Throughout this document, values are a machine-learned model's estimates of what the named functional would produce, not calculations or measurements. Some random noise has been added.

Q: What is the ML-predicted DFT-HSE06 binding energy (positive if they attract) (between neutral defects) for interstitial Mo complexed with a substitutional Ru impurity (Mo_i–Ru_C) in carbon (Fd-3m)? A: about 3.57 eV.
The interstitial binding energy (relative to the existing neutral cluster and a distant neutral interstitial, positive if bound) that ML-predicted DFT-HSE06 assigns to an extra N atom between lattice sites held at the vacancy-centred Be4V cluster in Ge is 5.2 eV.
Modelling the N_Si–Ptᵢ center in zinc-blende SiGe (an ordered alloy) with ML-predicted DFT-HSE06, one finds that the binding energy of the complex (neutral pair from neutral constituents, positive if bound) is about 1.11 eV.
For reference, the ML-predicted DFT-r2SCAN relaxed work of separation (cost per unit area of detaching the film, with the impurity on the more favourable face) for an interface holding 1/2 ML of B between Ba (110) and Ta2C (01-11) (anti-CdI2 structure) (remark: not checked against measurements) is 1.9 J m-2.
If ML-predicted DFT-r2SCAN is used for the Se-on-Si substitution at the interface that Si (001) forms with TiRh3 (remark: an idealized interface), the resulting minimum segregation energy (interface minus semiconductor interior, at the most favourable site) is about -1.9 eV.
ML-predicted DFT-r2SCAN separation energy per unit area (after relaxation, impurity kept on the side that minimizes the energy) for the In (101)/MgF2 (110) (rutile structure) stack with 1.4e15 atoms/cm² of F between the layers (remark: not checked against measurements): 0.5 J m-2.
The ML-predicted DFT-HSE06 value of the attachment energy (one extra neutral interstitial joining a neutral cluster, positive if bound) for one Ag atom in an interstitial position bound to a monovacancy with three S substituted in its first shell in diamond cubic Si (Fd-3m) is about 3.0 eV.
For an interface holding 0.38 ML of F between Sn (100) and TiSi2 (010) (C49 structure) (remark: not checked against measurements), ML-predicted DFT-r2SCAN gives the relaxed work of separation (cost per unit area of detaching the film, with the impurity on the more favourable face) as 0.8 J m-2.
The ML-predicted r2SCAN+rVV10 prediction for the work of separation after relaxation of the Tl (0001)/MoSi2 (101) (molybdenum disilicide structure) junction incorporating N at 4.2 atoms per nm² (remark: this method has passed no lab check, and failed one on pairs that react) is 1.5 J m-2.
Based on ML-predicted DFT-HSE06, the binding energy Eb for neutral defects (positive = bound) for a ruthenium interstitial defect neighboring a chromium interstitial defect in zinc monoselenide is estimated at about 2.2 eV.
For RuAl (110) in contact with LaAlO3 (10-14) (rhombohedral perovskite structure) across an interface containing 1.2e15 atoms/cm² of F (remark: not checked against measurements), we find the ML-predicted DFT-r2SCAN relaxed adhesion energy (work per area to split the interface, minimized over which surface keeps the impurity) to be about 1.08 J m-2.
Note on the Ga (010)/WSi2 (101) (molybdenum disilicide structure) junction incorporating 1 ML of H (remark: not checked against measurements): work of separation after relaxation with ML-predicted DFT-r2SCAN is 1.11 J m-2.
In this work, the relaxed work of separation for K (110) on TaN-terminated TaN (10-11) (tungsten carbide structure) with H at a coverage of 2.83 ML where the two meet (remark: this method has passed no lab check, and failed one on pairs that react) at the ML-predicted r2SCAN+rVV10 level is 1.6 J m-2.
